These calculated values have been blurred a little, so none is exact

compound, space group, case, method, remark, result
gallium(III) nitride, -, arsenic replacing nitrogen next to boron replacing gallium, approximate HSE, -, pairing energy for As(N)× + B(Ga)× → (As(N)-B(Ga))× (isolated defects minus complex) 1.23 eV
InGaZnO4, P2/m, "Ga on Zn's site next to Si on Ga's site, an ordered alloy", approximate HSE, -, pairing energy for Ga(Zn)• + Si(Ga)• → (Ga(Zn)-Si(Ga))•• (isolated defects minus complex) -0.76 eV
monoclinic ZrO2, P21/c, Sc on Zr's site next to Ti on Zr's site, approximate HSE, the host may rearrange around Sc_Zr–Ti_Zr(+2); the host may rearrange around Sc_Zr(+1), pairing energy for Sc(Zr)• + Ti(Zr)• → (Sc(Zr)-Ti(Zr))•• (isolated defects minus complex) -0.04 eV
cubic yttrium(III) oxide, "Ia-3, cubic", germanium replacing yttrium next to hydrogen at an interstitial site, approximate HSE, some electrons of Ge_Y–H_i(-4) may be the host's own, (2-/4-) level relative to the valence band maximum 5.38 eV
α-aluminium oxide, "R-3c, rhombohedral", carbon replacing oxygen next to fluorine replacing oxygen, approximate HSE, -, pairing energy for neutral pair from neutral constituents (isolated defects minus complex) 5.41 eV
monoclinic HfO2, P21/c, Si on Hf's site next to a vacancy of O, approximate HSE, some electrons of Si_Hf(-2) may be the host's own, pairing energy for Si(Hf)′′ + V(O)× → (Si(Hf)-V(O))′′ (isolated defects minus complex) 0.63 eV
SiC, F-43m, "vanadium migration by the interstitial mechanism, 3C, charge +2, unpaired electrons: 3", approximate r²SCAN, "If the spin changes on the way, to 1 unpaired electrons, the barrier in r2SCAN could be as low as 2.49 eV; If the spin changes on the way, to 1 unpaired electrons, the barrier in HSE06 could be as low as 2.58 eV", E_mig for 3D diffusion 2.41 eV
hexagonal lanthanum(III) oxide, -, "interstitial gallium (Gaᵢ) diffusion, charge state +1", approximate r²SCAN, -, migration barrier in the (0 0 1) plane 1.95 eV